ReIn/a-Al2O3; ML-r²SCAN (remark: a learned potential made the glass; this method failed a lab check); eWF: 4.1 eV